## hexagonal PtSn(10-11)/cubic strontium telluride (100) contact
ML-r2SCAN+rVV10 with HSE06 band edges results
remark: this method failed a lab check
electron barrier: 1.01 eV

## cubic tantalum nitride (100)/high-temperature barium metasilicate (001) contact
ML-r2SCAN+rVV10 with HSE06 band edges results
remark: this method failed a lab check
electron barrier: 0.88 eV

## orthorhombic scandium monosilicide (010)/rhombohedral ScAlCO(10-11) contact
ML-r2SCAN+rVV10 with HSE06 band edges results
remark: this method failed a lab check
electron barrier: 0.46 eV

## NaCl-type indium monotelluride (110)/orthorhombic lanthanum indate (100) contact
ML-r2SCAN+rVV10 with HSE06 band edges results
remark: this method failed a lab check
electron barrier: 1.46 eV

## bct indium(101)/monoclinic barium orthotitanate (10-1) contact
ML-r2SCAN+rVV10 with HSE06 band edges results
remark: this method failed a lab check
electron barrier: 1.98 eV

## body-centered cubic niobium(110)/rhombohedral boron subphosphide (0001) contact
ML-r2SCAN+rVV10 with HSE06 band edges results
remark: this method failed a lab check
electron barrier: 1.03 eV

## Pm-3m ZrIr3(100) on F-43m YSiTa(110)
ML-r2SCAN+rVV10 with HSE06 band edges results
remark: this method failed a lab check
electron barrier: 0.51 eV

## Pm-3m NbO(110) on F-43m HoAuSn(110)
ML-r2SCAN+rVV10 with HSE06 band edges results
remark: this method failed a lab check; 4f levels left out
electron barrier: 0.14 eV